Properties predicted by machine learning for known or invented materials (not first-principles results).

[ML-RPBE] In₄Ni₂Tm₅ (space group Pbam), (041) surface plane: E_ads(S) from RPBE = -2.91 eV
[ML-RPBE] Co₃Te₄ (space group C2/m), (102) surface plane: ΔE_ads(OH) at the RPBE level = 0.81 eV
[ML-r2SCAN] Zn₂HfTi₃ (space group P3̄m1), (112̄0) surface plane: oxygen adsorption energy calculated with the r²SCAN functional = -3.54 eV
[an ML model of the study of adsorption in HSE06+D4 (starting from r²SCAN's structures)] CuGaS₂ (copper gallium sulfide) (space group Pca2₁), (010) surface plane: S* adsorption energy ΔE_ads (hybrid DFT, HSE06+D4) = 0.76 eV
[ML-RPBE] NbGdSiN₄ (space group C2/c), (101) surface plane: E_ads(H) from RPBE = -0.70 eV
[ML-RPBE] Ir₂Co₉Si₂₆ (space group P3̄m1), (0001) surface plane: E_ads(H) from RPBE = -0.28 eV
[ML-RPBE] CrLa₂N₃ (space group Cmce), (001) surface plane: E_ads(O) from RPBE = -1.23 eV
[ML-RPBE] Pt₇VGe₂ (space group I4/mmm), (100) surface plane: E_ads(O) from RPBE = -0.35 eV
[an ML model of the study of adsorption in HSE06 (starting from r²SCAN+rVV10's structures)] Sr2SnMoO6 (space group P21/c), (10-1) surface: hybrid-DFT (HSE06) adsorption energy for *S = -1.08 eV
[ML-r2SCAN] ZrRhTe₄ (space group P2/m), (101̄) surface plane: oxygen adsorption energy calculated with the r²SCAN functional = 0.79 eV
[ML-RPBE] Cu₉Sc₂Ca (space group R3̄m), (0001) surface plane: E_ads(O) from RPBE = -1.17 eV
[ML-RPBE] ScSn (space group Pm3̄m), (110) surface plane: ΔE_ads(CO) at the RPBE level = -1.04 eV
[ML-RPBE] CuSr₃O₄ (space group Pm3̄m), (100) surface plane: E_ads(O) from RPBE = 2.37 eV
[ML-r2SCAN] Ga₃ZnCu₃ (space group P4mm), (110) surface plane: fluorine adsorption energy calculated with the r²SCAN functional = -0.73 eV
[ML-r2SCAN] Mg3Sc2Zn4Cu7Pt8 (space group P4/nmm), (001) surface: fluorine adsorption energy calculated with the r²SCAN functional = -1.41 eV
[an ML model of the study of adsorption in HSE06 (starting from r²SCAN's structures)] Au₈Co₈InMnY₃ (space group P3m1), (112̄0) surface plane: hybrid-DFT (HSE06) adsorption energy for *H = -0.58 eV